- Gd3SnBIr3Ru6 [I4/mcm], (101) surface: ML-r2SCAN meta-GGA electron work function 3.87 eV
- Ca4 Sb6 Sr8 Te3 [Cm], temperature: 300: ML-r²SCAN+rVV10 isotopically pure average lattice thermal conductivity at 300 K (r2SCAN, BTE) 1.13 W/(m·K)